Rough figures, taken from calculations and perturbed at random

Calculations on a V_O vacancy beside lanthanum in place of one hafnium atom in monoclinic HfO2 with approximate HSE06 yield a thermodynamic charge transition level (-1/-2) from the valence band of 5.87 eV.

Calculations on interstitial O paired with the C-on-Al substitution at nearest-neighbour distance in corundum (Al2O3) with approximate HSE06 yield an energy of the -1/-3 transition above the valence band top of 5.4 eV.

Calculations on the Ga_Hf-W_Hf complex in HfZrO4 in Pc (an ordered alloy) with approximate HSE06 (remark: some electrons of Ga_Hf–W_Hf(-4) may be the host's own; a level of Ga_Hf–W_Hf may be missing) yield a transition level above valence band (-2/-4) of 5.13 eV.

Calculations on a complex of substitutional Zn on the Ga site and a single Ga vacancy at nearest-neighbour separation in β-Ga2O3 with approximate HSE06 (remark: Zn_Ga–v_Ga(-3) may not be converged; Zn_Ga–v_Ga can rearrange into a lower defect) yield a transition level above valence band (0/-3) of 2.28 eV.

Calculations on substitutional Mn on the Ga site and substitutional Al on the Ga site side by side in wurtzite GaN with approximate HSE06 yield a transition level for +2/+1 relative to the VBM of -0.01 eV.

With approximate HSE06, we obtain for the nearest-neighbour pair of substitutional B on the Si site and a single Ge atom replacing Si in quartz (SiO2) in P3221 (remark: the host may rearrange around B_Si–Ge_Si(-3); some electrons of B_Si–Ge_Si(-3) may be the host's own; B_Si–Ge_Si(-3) may not be converged) a -1/-3 thermodynamic level (from VBM) of 7.36 eV.

With approximate HSE06, we obtain for the F_O substitutional defect and Li on the Zn sublattice side by side in InGaZnO4 in P2/m (an ordered alloy) a +2/+1 ionization level above the VBM of -0.02 eV.

With approximate HSE06, we obtain for the first-neighbour pair formed by Mg occupying one Si site and substitutional Be on the Si site in 4H-SiC (remark: Be_Si–Mg_Si(-4) may not be converged) a transition level above valence band (-3/-4) of 3.02 eV.